- amorphous Fe34B39Co27: ML-DFT (r2SCAN) (remark: a learned potential made the glass; the modulus is about 15% above a fully relaxed glass's) Young's modulus 222 GPa
- tetragonal Al₃Zn₄CuSr₂ [P4̄m2, #115]: ML-DFT (r2SCAN) ωp 5.30 eV
- monoclinic ThBaS₃ [C2/c, #15]: ML-r2SCAN+rVV10 shear modulus G 18.3 GPa
- monoclinic Ga₄CdAl₂Mg₃S₁₂ [P2₁, #4]: ML-r2SCAN+rVV10 Tr(κL)/3 of the isotopically pure material at room temperature (BTE, r2SCAN functional) 3.7 W m-1 K-1
- orthorhombic RhBi₄Ni₄Sr₆Ba₅ [Amm2, #38]: ML-r2SCAN+rVV10 bulk elastic modulus 32.3 GPa
- non-crystalline Nb₂O₅-doped HfO₂ (19.8 mol% Nb₂O₅): ML-r2SCAN+rVV10 (remark: a learned potential made the glass) mass density 7.66 g/cc
- TiRhPtAl [I-4m2]: ML-DFT (r2SCAN) ΔEf -1.07 eV atom⁻¹
- C (111) [Fd3̄m] on Ga₂O₃ (011̄2) [R3̄c]: ML-r2SCAN+rVV10 with HSE06 band edges Ev(film) - Ev(substrate) 2.41 eV
- orthorhombic Rh₂Mg₂Si [Immm, #71]: ML-r2SCAN, from the Fermi surface average plasma frequency ωp 5.83 eV
- a-B₇Co₇₆Fe₁₇: ML-DFT (r2SCAN) (remark: a learned potential made the glass) mass density 8.48 g/cc
- Ca3LaS4 [P2/c]: ML-hybrid DFT (HSE06) predicted Eg 0.00 eV
- orthorhombic RhCo₃Ga₂U₃Ho(210) slab [Pmn2₁, #31]: ML-DFT (r2SCAN) E_surf 1.50 J m-2
- monolayer PtTe2 on TiTe2: ML-r2SCAN+rVV10 unrelaxed work of separation W_sep 0.28 J m-2
- Fe3W [P-6m2], neutral Fe vacancy, Fe-rich: ML-DFT (r2SCAN) energy of formation 1.72 eV
- orthorhombic AuTlS(001) slab [Pmma, #51]: ML-r2SCAN+rVV10 E_surf 0.29 J m-2
- MgHf2N2Se2 [R-3m]: ML-hybrid DFT (HSE06) ΔEf -1.66 eV atom⁻¹
- monoclinic VNa₄O₄F [Cc, #9]: ML-DFT (r2SCAN) bulk elastic modulus 45.8 GPa
- RbTi2OSe2 [P4/mmm], neutral O vacancy, O-rich: ML-DFT (r2SCAN) energy of formation 6.08 eV
- orthorhombic Ni₃CeRb₂S₆(100) slab [Fmmm, #69], from the bulk band edges: ML-hybrid DFT (HSE06) valence band maximum below the vacuum level 5.21 eV
- Mn9Cu16Ni [Pm]: ML-DFT (r2SCAN) shear modulus G 54 GPa
- triclinic Cu₅Si₂S [P1̄, #2], neutral vacant Cu site (Va_Cu), Cu-rich conditions: ML-r2SCAN+rVV10 energy of formation 0.21 eV
- AlInN₂ (100) [Pmc2₁] [wurtzite (11-20)] with a Sn (100) [I4₁/amd] overlayer: ML-r2SCAN+rVV10 with HSE06 band edges (remark: this method failed a lab check) Schottky barrier to the conduction band 0.57 eV
- cubic Ga₆Co₇Sc₄ [Im3̄m, #229]: ML-DFT (r2SCAN) shear modulus G 67 GPa
- trigonal MgH₂ (magnesium dihydride) [P3̄m1, #164], absolute temperature 300 K: ML-DFT (r2SCAN) isotopically pure lattice thermal conductivity 23.2 W m-1 K-1